Approximate values from a learned model

When the (20-1) surface of In4HfO8 (C2/m) is calculated with ML-r²SCAN, the surface energy is 0.85 J/m².

When the AlAs1−xSbx (x = 0.125)/AlP1−xSbx (x = 0.1875) interface (substrate: InP(110)) is calculated with ML-HSE06+SOC (remark: this method failed a lab check), the electron barrier from the first layer into the second is -0.34 eV.

When La6 Rh5 (P-31c) is calculated with ML-r²SCAN, the bulk modulus is 66 GPa.

We ran ML-r²SCAN with HSE06 band edges on S vacancy in Ag2HgSiSe2S2 (C2) (remark: further charges may be stable) and found that its transition level above valence band (0/-1) is 1.18 eV.

We ran an ML model of the study of adsorption in HSE06+D4 (starting from r²SCAN's structures) on the (10-1) surface plane of Cl1 Li1 Se1 Zr1 (P21/c) and found that its adsorption energy of CO by HSE06+D4 is -1.26 eV.

We ran ML-r²SCAN on C1 Ir1 Pd1 (P21/m) and found that its predicted band gap is 0.00 eV.

We ran ML-r²SCAN+rVV10 with HSE06 band edges on Fm-3m TiC(100) on P-3m1 SrMg2Bi2(10-11) (remark: this method failed a lab check) and found that its electron barrier is 1.02 eV.

We ran ML-HSE on the (100) surface plane of Cu2 Ga1 S4 Sc1 (I-4) (from the bulk band edges) and found that its ionization energy is 6.55 eV.

When Ga3 N12 Sr10 W1 (C2/c) (T = 300 K) is calculated with ML-r²SCAN+rVV10, the isotopically pure lattice thermal conductivity is 1.81 W/(m K).

We ran ML-DD-RSH-CAM on a Sn interstitial in Ag3 In3 S8 Sn1 (R-3m) (remark: further charges may be stable) and found that its transition level above valence band (+1/0) is 1.29 eV.

When the (110) surface plane of Mo1 Ti2 Zn1 (Fm-3m) is calculated with ML-r²SCAN, the work function is 4.45 eV.

We ran ML-r²SCAN on Sr2CuAu3Sn4 (P-4m2) and found that its bulk modulus is 70 GPa.